crystal, symmetry, functional, Poisson's ratio ν
Li2GeTe3, Cmc21, ML-DFT (r2SCAN), 0.310
La₆AgGa, I4/mmm, ML-DFT (r2SCAN), 0.284
CaAu2Zn6, P4/mmm, ML-DFT (r2SCAN), 0.388
FrBaPSe4, Pnma, ML-r2SCAN+rVV10, 0.311
Ti₂Hf₃Si₄, R3m, ML-DFT (r2SCAN), 0.229
CuPdPb₂, P4/mmm, ML-DFT (r2SCAN), 0.412
CeY₃Se₆, P2₁/m, ML-DFT (r2SCAN), 0.291
Ta₃Te₂S₂, C2/m, ML-DFT (r2SCAN), 0.251
CaZr₃Ta₄Sb₁₆, Cm, ML-DFT (r2SCAN), 0.235
Cu₆InIr, Pmm2, ML-DFT (r2SCAN), 0.367
Sc2ZrCuGe2, P-4m2, ML-DFT (r2SCAN), 0.255
Sc₅MgGa₃, P6₃/mcm, ML-DFT (r2SCAN), 0.215
Ba₂Au₆P₃, P6̄2m, ML-DFT (r2SCAN), 0.353
CsCo₂Mg, C2/m, ML-DFT (r2SCAN), 0.305
C₂H₇FeO₈Ge, P2₁/c, ML-r2SCAN+U+rVV10, 0.271
PAsO₄, Imm2, ML-DFT (r2SCAN), 0.226
Y₂ZrCu₃Sn, Pm, ML-DFT (r2SCAN), 0.316
HfAuAl₂, P4/mmm, ML-DFT (r2SCAN), 0.278
RbRhO₂, R3̄m, ML-DFT (r2SCAN), 0.292
TiCo₆Al, P4/mmm, ML-DFT (r2SCAN), 0.310
Sr₁₆Pa₂Ta₃Ag₂N₆, P4/nmm, ML-DFT (r2SCAN), 0.256
Ca₅MoAs₃N₅, Cmmm, ML-DFT (r2SCAN), 0.262
Ni₂BeZn, P4/mmm, ML-DFT (r2SCAN), 0.291
ScRh₂In, Fm3̄m, ML-DFT (r2SCAN), 0.294